C18H20B2F6MnP12Sb [P-1] was studied in ML-r2SCAN+rVV10, where its cohesive energy with spin-orbit coupling equals 4.57 eV/atom.